Surrogate-model predictions

Crystal; Space group; System; Functional; Remark; Result
bulk 2H-WSe2; -; Al-on-W substitution with Ge at a site normally held by W as its nearest neighbour; estimated HSE06; shallow levels aren't counted; ε(0/-1) referenced to the valence band edge 0.24 eV
orthorhombic Si2N2O; -; nearest-neighbor pair of a V_Si vacancy and substitutional Zr on the Si sublattice; ML-predicted HSE06; shallow levels aren't counted; -2/-3 level relative to the VBM 4.09 eV
4H-SiC; -; Te on the Si site next to a Li_i interstitial; ML-predicted HSE06; -; energy released by the reaction Te_Si(+2) + Li_i(+1) → Te_Si–Li_i(+3) -0.78 eV
bixbyite In2O3; -; substitutional Be on the In site immediately neighbouring substitutional F on the O site; surrogate HSE06; shallow levels aren't counted; ε(+1/0) above the valence band maximum 0.75 eV
rock-salt MgO; -; complex of an interstitial Cl atom and substitutional Li on the Mg site at nearest-neighbour separation; ML-HSE06; -; binding energy of the +1 complex 1.14 eV
beta-Ga2O3; C2/m; complex of Ga in place of one O atom and interstitial Mn; surrogate HSE06; -; binding energy (attraction positive) for Ga_O(+3) + Mn_i(+1) → Ga_O–Mn_i(+4) -0.4 eV
wurtzite ZnO; -; nearest-neighbour configuration of the V_O defect and C substituting for O; ML-predicted HSE06; shallow levels aren't counted; CBM-referenced depth of ε(+4/+2) 2.48 eV
polar orthorhombic HfO2; -; nearest-neighbour configuration of Ni at an interstitial site and a single Sr atom replacing Hf; surrogate HSE06; -; binding energy associated with Sr_Hf(0) + Ni_i(+3) → Sr_Hf–Ni_i(+3) 0.97 eV